Within ML-HSE06, Sb2O5 (space group C2, No. 5) is found to have an electronic dielectric constant of 3.99.
LiAlGe5H9C8 (space group Cc, No. 9) was studied in ML-r²SCAN, where its electronic dielectric constant equals 4.30.
Within ML-HSE06, SrV2F12 (space group Amm2, No. 38) is found to have an electronic dielectric constant of 2.28.
Rb2NiSe3 (space group P-1, No. 2) was studied in ML-HSE06, where its electronic dielectric constant equals 5.09.
BaCrSeO6 (space group C2) was studied in ML-r²SCAN, where its electronic dielectric constant equals 4.30.
TbFeTe3 (space group Pnma, No. 62) was studied in ML-PBEsol+U, where its electronic dielectric constant equals 18.8.
Within ML-HSE06, on the structure from r²SCANh, Li2MgSiN2O6 (space group P422, No. 89) is found to have an ε∞ (HSE06) of 2.54.
FeSb2Se2Cl3O7 (space group P1, No. 1) was studied in ML-HSE06, where its electronic dielectric constant equals 3.94.
Sr2PrGdAl2S8 (space group P-1, No. 2) was studied in ML-HSE06, where its electronic dielectric constant equals 4.94.
Within ML-HSE06, SbAsS3 (space group Pnma, No. 62) is found to have an electronic dielectric constant of 10.4.
Al3Bi3Sb2Te3S3 (space group Im-3, No. 204) was studied in ML-HSE06, on the structure from r²SCAN+rVV10, where its ε∞ (HSE06) equals 11.2.
Rb2SrAlF7 (space group Imma, No. 74) was studied in ML-HSE06, where its electronic dielectric constant equals 1.96.